These calculated values have been blurred a little, so none is exact.

What does approximate HSE06 with spin–orbit coupling give for the conduction band discontinuity ΔEc (positive if higher in the second layer) of a CdSSe (Se fraction 0.5)/Hg0.25Zn0.625Cd0.125S0.5Te0.5 heterostructure (substrate: InP(110))? -0.12 eV.
Going by approximate r2SCAN with HSE06 band edges, the Schottky barrier height for electrons for the niobium-tin–AlGaN2(000-1) interface (remark: this method failed its lab check) should be about 1.07 eV.
The short answer is that the approximate PBE0 association energy (energy released on pairing) for (Ti_{Al}–H_{i})′ from Ti_{Al}^× + H_{i}′ for a Ti–H defect pair (Ti_{Al}–H_{i}) in wurtzite aluminium nitride (No. 186) is 0.57 eV.
When Se migration by the vacancy mechanism in SiC (P63mc, 4H, on Si's site, paired with a vacancy of Si, charge -2) is treated with approximate r2SCAN meta-GGA, the migration energy in the (0 0 1) plane is 5.43 eV.
We report the approximate r2SCAN meta-GGA maximum saddle-point energy of jumps in which the solute moves for vacancy-mediated Si diffusion on the Zn sublattice in cubic ZnSe (zinc monoselenide) (No. 216, zinc-blende, q=0) as 1.93 eV.
Approximate r2SCAN meta-GGA migration barrier Em in the [0 1 0] direction for interstitial As diffusion in monoclinic InGaZnO4 (indium gallium zinc oxide) (No. 10, ordered crystalline, q=+3): about 1.55 eV.
Turning to Mg in place of Ge or Si at the interface of Ge on Si0.25Ge0.75(001) (1.59×10¹⁴ per cm²) (remark: the alloy is an ordered stand-in), the approximate HSE06 hybrid DFT interfacial segregation energy (Ge bulk reference) amounts to about 0.0 eV.
The approximate PBE0 functional places the association energy (energy released on pairing) for (N_{B}–Si_{B})^• from N_{B}^× + Si_{B}^• for a N–Si defect pair (N_{B}–Si_{B}) in h-boron nitride at 0.19 eV.
For the segregation energy relative to the bulk for P-doped a-Ni0.50(Si,Ge)0.50/Si0.5Ge0.5 contact sample 3 (dopant on Si site 1, layer 4, neighbors: 4 Si), the approximate r2SCAN (VASP, unrelaxed, k points: 4) value is about -0.46 eV.
The value we adopt for the approximate HSE06 hybrid DFT metastable (5+/4+) CTL above the VBM of a C–Zr defect pair (C_{O}–Zr_{In}) in bixbyite diindium trioxide (remark: the host may rearrange around C_O–Zr_In(+5); C_O–Zr_In(+5) may not be converged) is 1.43 eV.
With approximate r2SCAN meta-GGA, the migration barrier for 3D percolation for interstitial S diffusion in cubic SiC (carborundum) (No. 216, 3C, q=0) (remark: r2SCAN's barrier changed by +0.32 eV from the smaller supercell to the larger, so it may not be converged in the cell's size) is 1.7 eV.
In the case of an AlAsSb (Sb fraction 0.5625)/InAlAs (In fraction 0.6875) heterostructure (substrate: In0.8125Al0.1875As(001)), the conduction band discontinuity ΔEc (positive if higher in the second layer) from approximate HSE06 with spin–orbit coupling is -0.61 eV.
Method: approximate r2SCAN+rVV10 with HSE06 band edges; property: valence band discontinuity ΔEv (positive if higher in the film); structure: P4_2/nmc hafnium oxide (001) on a Pnma Sr3GeO(010) substrate; value: about -6.0 eV.
With exchange and correlation described by approximate r2SCAN+rVV10 with HSE06 band edges, the Schottky barrier height for electrons for R-3m Ti8C5(0001) deposited on P6_3/mmc molybdenum ditelluride (0001) (remark: this method failed a lab check: a barrier's change between two metals on one substrate) is 0.2 eV.
Density functional theory with approximate HSE06 hybrid DFT puts the interfacial segregation energy (Ge bulk reference) for Li_i at the Si0.5Ge0.5/Ge(001) heterointerface (1.55×10¹⁴ per cm²) (remark: the alloy is an ordered stand-in) at -0.1 eV.
As for a C–Cu defect pair (C_{O}–Cu_{i}) in corundum (aluminum(III) oxide) (remark: the host may rearrange around C_O–Cu_i(+3); a level of C_O–Cu_i may be missing), the metastable (3+/2+) CTL below the CBM with approximate HSE06 hybrid DFT comes out at about 6.01 eV.
With approximate r2SCAN meta-GGA, the E_rel (lowest found at r = 4.61 Å, q = +1, zero at the nearest pair) for a Re–vacancy defect pair (Re_{Mo}–v_{S}) in 2H-moly disulfide (No. 194) is 0.0 eV.
Approximate r2SCAN meta-GGA association energy (energy released on pairing) for (In_{Ge}–v_{Ge})′′′ from In_{Ge}′ + v_{Ge}′′ for an In–vacancy defect pair (In_{Ge}–v_{Ge}) in α-germanium: about 1.0 eV.
